{"formula": "PbUO4", "sg": "Pbcm", "case": "Li on Pb's site, in the growth that favours it most", "xc": "ML-r2SCAN with HSE06 band edges", "remark": "further charges may be stable", "formation energy with Fermi level in mid gap [eV]": 0.6}
{"formula": "LaSm₂YTe₆", "sg": "C2", "case": "arsenic replacing tellurium (AsTe), in the growth limit that most favours this defect", "xc": "ML-r2SCAN+rVV10 with HSE06 band edges", "remark": "further charges may be stable", "formation energy with Fermi level in mid gap [eV]": 0.9}
{"formula": "Pb₄TiSn₂TeO₁₃", "sg": "P2₁", "case": "indium replacing tin (InSn), in the growth limit that most favours this defect", "xc": "ML-r2SCAN with HSE06 band edges", "remark": "further charges may be stable", "formation energy with Fermi level in mid gap [eV]": 0.1}
{"formula": "CsCdP₃O₉", "sg": "Pnma", "case": "fluorine replacing oxygen (FO), in the growth limit that most favours this defect", "xc": "ML-r2SCAN with HSE06 band edges", "remark": "further charges may be stable", "formation energy with Fermi level in mid gap [eV]": 0.6}
{"formula": "Au₃NbTe₄", "sg": "P4̄3m", "case": "arsenic replacing tellurium (AsTe), in the growth limit that most favours this defect", "xc": "ML-r2SCAN+rVV10 with HSE06 band edges", "remark": "further charges may be stable", "formation energy with Fermi level in mid gap [eV]": 0.4}
{"formula": "SrHfO3", "sg": "Pnma", "case": "Nb on Hf's site, in the growth that favours it most", "xc": "ML-r2SCAN with HSE06 band edges", "remark": "further charges may be stable", "formation energy with Fermi level in mid gap [eV]": -0.2}
{"formula": "Cu₂SrPSe₄", "sg": "Pmn2₁", "case": "strontium-on-copper antisite defect (SrCu), in the growth limit that most favours this defect", "xc": "ML-r2SCAN with HSE06 band edges", "remark": "further charges may be stable", "formation energy with Fermi level in mid gap [eV]": 2.1}
{"formula": "Ca2Ta2O7", "sg": "C2/m", "case": "W on Ta's site, in the growth that favours it most", "xc": "ML-r2SCAN with HSE06 band edges", "remark": "further charges may be stable", "formation energy with Fermi level in mid gap [eV]": 0.0}
{"formula": "Ag₂GeTe₂Se", "sg": "Cmc2₁", "case": "zinc at an interstitial site (Znᵢ)", "xc": "an ML model of the study of a defect (r2SCAN+rVV10, against HSE06's band edges)", "remark": "further charges may be stable", "defect's formation energy in mid-gap, under the growth that favours it [eV]": 1.6}
{"formula": "Sr₃Sc(BO₃)₃", "sg": "R3̄", "case": "oxygen self-interstitial (Oᵢ), in the growth limit that most favours this defect", "xc": "ML-r2SCAN+rVV10 with HSE06 band edges", "remark": "further charges may be stable", "formation energy with Fermi level in mid gap [eV]": 1.3}
{"formula": "Bi₄As₂Se₃", "sg": "P3̄m1", "case": "oxygen replacing bismuth (OBi)", "xc": "an ML model of the study of a defect (r2SCAN+rVV10, against HSE06's band edges)", "remark": "further charges may be stable", "defect's formation energy in mid-gap, under the growth that favours it [eV]": 1.8}
{"formula": "CaMg2As2", "sg": "P-3m1", "case": "Yb on Ca's site, in the growth that favours it most", "xc": "ML-r2SCAN with HSE06 band edges", "remark": "further charges may be stable", "formation energy with Fermi level in mid gap [eV]": 0.1}
{"formula": "yttrium oxyfluoride", "sg": "R3̄m", "case": "oxygen self-interstitial (Oᵢ), in the growth limit that most favours this defect", "xc": "ML-r2SCAN with HSE06 band edges", "remark": "further charges may be stable", "formation energy with Fermi level in mid gap [eV]": 1.2}
{"formula": "scandium vanadate", "sg": "I4₁/a", "case": "chlorine replacing oxygen (Cl_{O}), in the growth limit that most favours this defect", "xc": "ML-r2SCAN with HSE06 band edges", "remark": "further charges may be stable", "formation energy with Fermi level in mid gap [eV]": 1.4}
{"formula": "PuSeS", "sg": "C2/m", "case": "N on Se's site, in the growth that favours it most", "xc": "ML-r2SCAN+rVV10 with HSE06 band edges", "remark": "further charges may be stable", "formation energy with Fermi level in mid gap [eV]": 2.5}
{"formula": "Al₄GeO₇", "sg": "Pmn2₁", "case": "germanium-on-aluminum antisite defect (GeAl), in the growth limit that most favours this defect", "xc": "ML-r2SCAN with HSE06 band edges", "remark": "further charges may be stable", "formation energy with Fermi level in mid gap [eV]": 1.1}